compound & space group & theory & shear modulus G [GPa] \\
\hline
HfMg2Be15Cu2Sn & R3m & ML-r²SCAN & 106 \\
LiMnO(AsO₄) & P1̄ & ML-r2SCAN+U & 66 \\
Y₆Au₂C & P2₁/c & ML-LDA & 30.0 \\
Y₅S₄I & Cmmm & ML-r²SCAN & 36.4 \\
ScSn15As16Si32 & P-4 & ML-r²SCAN & 36.2 \\
Li₂MnCr₃S₈ & Fm3̄m & ML-r²SCAN & 27.4 \\
Zr3Ni3TeRh3Se12 & P-3m1 & ML-r2SCAN+rVV10 & 23.3 \\
LaSm₃O₆ & Cm & ML-r²SCAN & 54 \\